Output of a DFT surrogate for real and hypothetical materials (not simulated directly).

When BaLaRu [R-3m] is calculated with ML-r2SCAN+rVV10, the resistivity times mean free path along worst axis is 35.7 ×10⁻¹⁶ Ω m². We ran ML-r2SCAN+rVV10 on orthorhombic Ca2AlTiS5 [Cmc21] and found that its longitudinal sound speed is 5.76 km/s. We ran ML-DFT (r2SCAN) on tetragonal Y2MgAl7 [P4mm] and found that its rms Fermi velocity is 5.44 ×10⁵ m/s. When Cs3CdNi2F9 [P-3m1] is calculated with ML-r2SCAN+U, the distance to the next valence band of its spin is 0.000 eV.